A fitted model's guesses for known or invented materials:

Task: estimate the ML-HSE06 result for CsKGeSeS2 (P4mm).
Answer: estimated minimum direct energy gap 2.95 eV

Task: estimate the ML-r2SCAN+rVV10 result for CaYAgTe2Se (Cmcm).
Answer: estimated minimum direct energy gap 1.35 eV